Estimates, from a fitted model

For each compound: ML-estimated hardness H [GPa]; ML-estimated melting point [K]; ML-estimated elastic modulus [GPa]; ML-estimated Debye temperature [K]; ML-estimated formation enthalpy [eV/atom]
CeFeSb<sub>3</sub> = 3.3 1363 104 240 -0.59
LiBrO3 = 2.6 567 48.0 320 -0.74
Mo0.97Ta0.03 = 2.6 2812 329 450 -0.03
Co2AlSi = 10 1745 258 560 -0.55
La2MgSn2 = 3.0 1633 83 250 -0.76
Be<sub>3</sub>InSi<sub>3</sub>Sb<sub>7</sub> = 5.1 1106 90 310 -0.02
Pt<sub>5</sub>S<sub>4</sub> = 6.5 1435 156 280 -0.36
Bi<sub>1.45</sub>Al<sub>0.55</sub>Ir = 3.4 1124 83 150 -0.18
FeScNiMn = 5.2 1399 148 380 -0.27
Ce<sub>3</sub>Zr<sub>10</sub>Al<sub>2</sub>Bi<sub>9</sub>Sb<sub>6</sub> = 3.6 1655 117 230 -0.82
FeGa<sub>2.49</sub>Al<sub>0.51</sub> = 6.3 1067 175 410 -0.23
Pt<sub>0.8</sub>Rh<sub>0.2</sub> = 0.80 1820 200 260 0.03
CeBr4O12 = 2.4 562 36.8 240 -0.52
Ti<sub>2</sub>B = 15 2205 283 670 -0.57
K<sub>3</sub>Sm<sub>2</sub>As<sub>5</sub>H<sub>6</sub>O<sub>20</sub> = 2.7 1024 56 330 -1.93
EuGdCu<sub>0.94</sub>Ag<sub>0.06</sub>S<sub>3</sub> = 2.2 1527 81 260 -1.90
MoRh<sub>12</sub> = 2.5 1991 372 460 -0.05
Mg<sub>21</sub>Cu<sub>25</sub> = 3.8 952 89 360 -0.10
VCoNi = 3.1 1489 237 480 -0.15
PH4ClO4 = 0.72 450 27.1 320 -1.42
Al<sub>4</sub>Ga<sub>3</sub>Ag<sub>3</sub>S<sub>12</sub> = 3.1 1279 60 290 -0.99
H0.75O0.25N0.91 = 0.76 298 15.7 280 -0.02
CeV2 = 2.5 1264 50 180 0.02
V<sub>4</sub>Zn<sub>6</sub>Co<sub>3</sub> = 4.3 1255 170 390 -0.17